Estimates from a network trained on simulations for materials that may not exist (not calculations)

Crystal  Space group  Theory  Remark  Result
Zn3Hg3SeSO4  P1  ML-r2SCAN+rVV10  -  bulk modulus B_0 71 GPa
W0.69Ta0.16Co0.15 metallic glass  -  ML-DFT (r2SCAN)  a learned potential made the glass; the modulus is about 15% above a fully relaxed glass's  modulus of elasticity 205 GPa